Surrogate-model predictions

ML-r2SCAN+rVV10 run on Sn(100) on TiAl-ended Ti3AlC(111) (antiperovskite structure) (remark: this method has passed no lab check, and failed one on pairs that react) finished: ideal work of separation (W_sep) = 2.71 J m⁻²
ML-r2SCAN+rVV10 run on Fm-3m Co(110) on Fm-3m LaBi(100) finished: separation work = 2.05 J m⁻²